Estimated by a model fitted to DFT

ML-predicted HSE06 predicts that substitutional Na on the Hf site adjacent to an O interstitial (Na(Hf)–O(i)) in monoclinic HfO2 has a binding energy (positive if they attract) (Na_Hf(-1) + O_i(0) → Na_Hf–O_i(-1)) of 1.53 eV.
ML-estimated HSE06 gives Ta on W's site next to W on S's site in 2H-WS2 in P63/mmc (remark: shallow levels aren't counted) a transition level above valence band (0/-1) of 0.3 eV.
ML-estimated HSE06 predicts that Hf on Al's site next to Re on Al's site in alpha-Al2O3 in R-3c (remark: shallow levels aren't counted) has a transition level above valence band (+1/0) of 5.68 eV.
estimated HSE06 predicts that substitutional F on the O site adjacent to substitutional Ta on the Be site (F(O)–Ta(Be)) in alpha-BeO has a binding energy (positive if they attract) (between neutral defects) of 3.12 eV.
ML-HSE06 predicts that substitutional P on the Si site adjacent to substitutional vanadium on the C site in 3C-SiC has a binding energy (positive if they attract) (P_Si(+1) + vanadium_C(0) → P_Si–vanadium_C(+1)) of 0.79 eV.
ML-HSE06 gives substitutional Ti on the Zr site adjacent to substitutional Zn on the Zr site (Ti(Zr)–Zn(Zr)) in m-ZrO2 a binding energy (positive if they attract) (Ti_Zr(0) + Zn_Zr(0) → Ti_Zr–Zn_Zr(0)) of 0.35 eV.
ML-HSE06 gives substitutional K on the Y site adjacent to Cu in an interstitial position (K(Y)–Cu(i)) in cubic Y2O3 (remark: shallow levels aren't counted) a transition level above valence band (+1/0) of 1.12 eV.
estimated HSE06 gives substitutional Sb on the Zn site adjacent to Na in an interstitial position (Sb(Zn)–Na(i)) in wurtzite ZnO in P63mc, no. 186 a binding energy (positive if they attract) (Sb_Zn(+1) + Na_i(+1) + e⁻ → Sb_Zn–Na_i(+1)) of -0.28 eV.
estimated HSE06 gives substitutional Li on the Ga site adjacent to substitutional Sn on the Ga site (Li(Ga)–Sn(Ga)) in wurtzite GaN in P63mc, no. 186 (remark: shallow levels aren't counted) a transition level above valence band (0/-1) of 0.79 eV.
ML-HSE06 predicts that substitutional C on the O site adjacent to Na in an interstitial position (C(O)–Na(i)) in beta-Ga2O3 has a binding energy (positive if they attract) (between neutral defects) of 0.74 eV.
ML-estimated HSE06 gives substitutional C on the O site adjacent to substitutional Sn on the Cu site (C(O)–Sn(Cu)) in Cu2O in Pn-3m, no. 224 a binding energy (positive if they attract) (Fermi level at the conduction band's bottom) of 1.15 eV.
ML-predicted HSE06 predicts that substitutional Cl on the O site adjacent to substitutional Sn on the Hf site (Cl(O)–Sn(Hf)) in hafnon (HfSiO4) has a binding energy (positive if they attract) (Cl_O(+1) + Sn_Hf(-2) → Cl_O–Sn_Hf(-1)) of 1.45 eV.
ML-HSE06 predicts that substitutional Sb on the Sn site adjacent to Ni in an interstitial position (Sb(Sn)–Ni(i)) in tetragonal rutile SnO2 (remark: shallow levels aren't counted) has a transition level above valence band (+3/+2) of 1.48 eV.
estimated HSE06 predicts that substitutional S on the O site adjacent to substitutional Zn on the La site (S(O)–Zn(La)) in rhombohedral LaAlO3 in R-3c, no. 167 (remark: shallow levels aren't counted) has a transition level below conduction band (+5/+3) of 4.62 eV.
ML-HSE06 predicts that substitutional La on the Zr site adjacent to a missing Hf atom (La(Zr)–v(Hf)) in HfZrO4 in Pc, no. 7 (alloy in an ordered configuration) has a binding energy (positive if they attract) (La_Zr(-1) + v_Hf(0) → La_Zr–v_Hf(-1)) of 1.01 eV.
ML-estimated HSE06 gives substitutional Be on the B site adjacent to substitutional Ca on the B site (Be(B)–Ca(B)) in h-BN in P63/mmc, no. 194 a binding energy (positive if they attract) (Be_B(0) + Ca_B(+1) → Be_B–Ca_B(+1)) of 1.7 eV.
ML-estimated HSE06 predicts that Cl in an interstitial position adjacent to Co in an interstitial position (Cl(i)–Co(i)) in diamond cubic Si in Fd-3m, no. 227 (remark: shallow levels aren't counted) has a transition level above valence band (+2/+1) of 0.57 eV.
ML-predicted r2SCAN predicts that v(N)-mediated Na(N) diffusion in rocksalt ZrN in Fm-3m, no. 225 has a migration barrier of 3.56 eV.
ML-predicted HSE06 gives Ag on Zn's site next to Hf on In's site in InGaZnO4 in P2/m (an ordered alloy) a binding energy (positive if they attract) (Ag_Zn(+1) + Hf_In(+1) → Ag_Zn–Hf_In(+2)) of -0.12 eV.
estimated HSE06 gives substitutional Li on the Al site adjacent to a N interstitial (Li(Al)–N(i)) in wurtzite AlN in P63mc, no. 186 (remark: shallow levels aren't counted) a transition level above valence band (+3/+2) of 0.12 eV.
ML-estimated HSE06 gives substitutional Na on the Ga site adjacent to Li in an interstitial position (Na(Ga)–Li(i)) in ZB GaAs a binding energy (positive if they attract) (Na_Ga(-2) + Li_i(+1) → Na_Ga–Li_i(-1)) of 0.83 eV.
estimated r2SCAN predicts that v(Ir)-mediated Be(Ir) diffusion in fcc Ir in Fm-3m, no. 225 has a migration barrier of 1.8 eV.
ML-estimated HSE06 predicts that v(Sc)-mediated Hf(Sc) diffusion in bixbyite Sc2O3 in Ia-3, no. 206 (2- charge state) has a migration barrier of 3.18 eV.
surrogate HSE06 predicts that substitutional B on the Si site adjacent to an O interstitial (B(Si)–O(i)) in α-quartz SiO2 in P3221, no. 154 (remark: shallow levels aren't counted) has a transition level above valence band (-1/-3) of 5.49 eV.